Surrogate-model predictions

{"compound": "film of cubic antiperovskite K3OI(100) on triclinic HfZrO4(001) [baddeleyite (001)]", "method": "ML-estimated r²SCAN+rVV10", "work of separation [J/m²]": 2.07}
{"compound": "R-3m As(0001) on Fm-3m Li2O(111)", "method": "ML-estimated r²SCAN+rVV10", "remark": "this method failed a lab check: work of separation", "work of separation [J/m²]": 0.3}
{"compound": "film of rhombohedral Zr3O(11-23) on tetragonal TaMoN(001)", "method": "ML-estimated r²SCAN+rVV10", "work of separation [J/m²]": 3.17}
{"compound": "film of hexagonal Nb2GaC(0001) on β-TeO3(0001)", "method": "ML-estimated r²SCAN+rVV10", "remark": "this method failed a lab check: work of separation", "work of separation [J/m²]": 7.02}
{"compound": "film of tetragonal TiAlN2(001) [rock salt (100)] on hexagonal NbSe2(0001)", "method": "ML-estimated r²SCAN+rVV10", "work of separation [J/m²]": 1.97}
{"compound": "film of face-centered cubic Au(110) on tetragonal Cu2CdGeSe4(103)", "method": "ML-estimated r²SCAN+rVV10", "remark": "this method failed a lab check: work of separation", "work of separation [J/m²]": 1.05}
{"compound": "P63/mmc Mg(0001) on C2/m Pt3Si(10-1)", "method": "ML-estimated r²SCAN+rVV10", "work of separation [J/m²]": 3.03}
{"compound": "Fm-3m BaF2(110) on Cmcm BaPdS2(110)", "method": "ML-estimated r²SCAN+rVV10", "work of separation [J/m²]": 0.62}
{"compound": "film of NaCl-type PaAs(100) on tetragonal BaWO4(001)", "method": "ML-estimated r²SCAN+rVV10", "remark": "this method failed a lab check: work of separation", "work of separation [J/m²]": 1.5}
{"compound": "film of B2 YbIn(110) on body-centered cubic Mo(110)", "method": "ML-estimated r²SCAN+rVV10", "work of separation [J/m²]": 3.09}
{"compound": "film of hexagonal Zr(0001) on TiAl3-type NbGa3(101)", "method": "ML-estimated r²SCAN+rVV10", "work of separation [J/m²]": 3.51}
{"compound": "film of hexagonal Co(10-11) on monoclinic Sc2Si2O7(110)", "method": "ML-estimated r²SCAN+rVV10", "remark": "this method failed a lab check: work of separation", "work of separation [J/m²]": 0.97}